| Formula | Space group | Functional | Remark | Result |
|---|---|---|---|---|
| Cs1 F6 Ga1 Tl2 | #166 | ML-r²SCAN | - | hole effective mass 3.5 m_0 |
| melt-quenched amorphous 42MgO-36SiO2-22HfO2 (mol%) | - | ML-r²SCAN+rVV10 | a learned potential made the glass | mass density ρm 4.54 g/cm^3 |
| AuIn2(111)/single-layer HfS2 junction | - | ML-r²SCAN+rVV10 | - | ideal work of separation (unrelaxed) 0.50 J/m² |
| Sb2Se3(101)/YN(100) interface | - | ML-r²SCAN+rVV10 with HSE06 band edges | - | valence band offset ΔEv (positive if lower in YN) -0.78 eV |